ML-DFT-HSE06 predicts that GaBiTe2 (space group R-3m) has an estimated electronic band gap of 0.00 eV.

ML-DFT-r2SCAN predicts that orthorhombic Bi1 In1 Nb6 (space group Amm2) has a bulk elastic modulus of 153 GPa.

ML-r2SCAN+rVV10 gives orthorhombic ZrO(C₂O₄) (zirconyl oxalate) (space group Pmn2₁) a hole mass of 2.14 mₑ.

ML-DFT-r2SCAN gives Sc2AlGa2Si2Ir3 (space group Cmmm) a formation enthalpy of -0.86 eV/atom.

ML-DFT-r2SCAN gives amorphous La96Te4 oxide (remark: a learned potential made the glass) a static dielectric constant ε0 of 26.4.

ML-r2SCAN+rVV10 gives rhombohedral Br6 In1 Tl2 Y1 (space group R3̄) an estimated electronic band gap of 2.92 eV.

ML-DFT-r2SCAN gives the (100) facet of orthorhombic Al1 Fe2 Si1 (space group Pnma) a work function φ of 4.32 eV.

ML-DFT-r2SCAN predicts that cubic Au1 Ir1 Ni1 Zn1 (space group F4̄3m) has a formation enthalpy of 0.02 eV/atom.

ML-r2SCAN+rVV10 gives triclinic C₂₂H₁₉YOSe (space group P1) a formation enthalpy of -0.11 eV/atom.

ML-r2SCAN+rVV10 predicts that amorphous Si48B34H18 at 2.183 g/cm³ (remark: a learned potential made the glass) has an energy of formation ΔEf of 0.22 eV/atom.

ML-r2SCAN+rVV10 predicts that tungsten disilicide (001)/thulium oxyiodide (001) (remark: this method failed a lab check) has an ideal work of separation of 0.29 J/m^2.

ML-r2SCAN with hybrid band edges gives the a-Al₀.₆Hf₀.₄O₁.₄₆N₀.₁₆/monolayer tungsten disulfide interface (remark: a learned potential made the glass; this method failed a lab check) a ΔEc (Al₀.₆Hf₀.₄O₁.₄₆N₀.₁₆ minus WS₂) of 1.85 eV.

ML-r2SCAN+rVV10 gives tungsten disilicide (110)/Cu₂HgGeS₄(110) (remark: this method failed a lab check) an ideal work of separation of 1.57 J/m^2.

ML-DFT-r2SCAN gives monoclinic Ba1 Cu3 Ga3 (space group P2₁/m) a bare plasma frequency ωpl of 4.00 eV.

ML-r2SCAN+rVV10 predicts that the (001) facet of orthorhombic Ge4 Se9 (space group Pca2₁) has a surface energy per unit area of 0.14 J/m^2.

ML-DFT-r2SCAN predicts that orthorhombic Ni5 O32 Ta11 (space group Cmmm) has a bulk elastic modulus of 221 GPa.